# Approximate values from a learned model for real and hypothetical materials

crystal & space group & functional & remark & result \\
\hline
hexagonal Bi$_{2}$ILaTe$_{4}$ & P6$_{3}$mc & an ML model of an optimally tuned hybrid with spin-orbit coupling & - & predicted band gap 1.1 eV \\
Li2TiMn2Ni2SbO12 & P-1 & ML-r2SCAN+U & - & shear modulus 69 GPa \\
amorphous Zr0.9Sn0.1O2 on GaN & - & ML-r2SCAN with hybrid band edges & a learned potential made the glass; this method failed a lab check & electron barrier 1.0 eV \\
Rb3Co(AsO3)Cl4 & Pnma & ML-r2SCAN+U & without LO-TO splitting & highest zone-center phonon frequency 962 cm-1 \\